Surrogate-model predictions

cubic Li(100)/cubic Pb(111) junction | ML-estimated r²SCAN+rVV10 | work of separation (WoS): 1.27 J/m^2
cubic CsPbBr3(100)/cubic Li3NbO4(100) junction | ML-estimated r²SCAN+rVV10 | work of separation (WoS): 0.44 J/m^2
F-43m CdSe(110) on Fm-3m LiCl(100) | ML-estimated r²SCAN+rVV10 | work of separation (WoS): 0.21 J/m^2
hexagonal BaAg5(11-21)/cubic Nb3Ge(100) junction | ML-estimated r²SCAN+rVV10 | work of separation (WoS): 2.32 J/m^2
trigonal SiTe2(0001)/trigonal CaMg2As2(0001) junction | ML-estimated r²SCAN+rVV10 (remark: this method failed a lab check: work of separation) | work of separation (WoS): 0.52 J/m^2
cubic TmIn3(110)/orthorhombic K2Se3(110) junction | ML-estimated r²SCAN+rVV10 (remark: this method failed a lab check: work of separation) | work of separation (WoS): 1.31 J/m^2
hexagonal TaSi2(10-10)/cubic Ba2MgWO6(110) junction | ML-estimated r²SCAN+rVV10 (remark: this method failed a lab check: work of separation) | work of separation (WoS): 1.94 J/m^2
cubic LaB6(111)/monoclinic Ga4GeO8(20-1) junction | ML-estimated r²SCAN+rVV10 (remark: this method failed a lab check: work of separation) | work of separation (WoS): 0.82 J/m^2